# A fitted model's guesses for known or invented materials (not calculations)

Q: What does ML-r2SCAN meta-GGA give for RbScHBP2O9 (P-1)?
A: The compression modulus is 57 GPa.

Task: estimate the ML-r2SCAN meta-GGA result for LaCrCu11 (C2/m).
Answer: compression modulus 124 GPa

Task: estimate the ML-r2SCAN meta-GGA result for Y4Ag3Si (Amm2).
Answer: compression modulus 72 GPa

Q: What does ML-r2SCAN meta-GGA give for La2Y3Ag3 (Immm)?
A: The compression modulus is 51.7 GPa.

Q: What does ML-r²SCAN+U give for KFeTi3O8 (Cm)?
A: The compression modulus is 149 GPa.

Q: What does ML-r²SCAN+rVV10 give for NbZnAl2 (P4/mmm)?
A: The compression modulus is 139 GPa.

Task: estimate the ML-r2SCAN meta-GGA result for Ge7AsTe6 (R-3).
Answer: compression modulus 39.6 GPa

Task: estimate the ML-r²SCAN+rVV10 result for GeIrTe (Pbca).
Answer: compression modulus 143 GPa